# Surrogate-model predictions for possibly hypothetical materials (not simulated directly)

With ML-HSE06 hybrid DFT, we obtain for LiYGeS3 in C2221 a predicted smallest direct gap of 2.0 eV.
Calculations on LaSc8Ge2O8 in C2 with ML-r2SCAN meta-GGA yield an electronic DOS g(E_F) of 0.24 per eV per atom.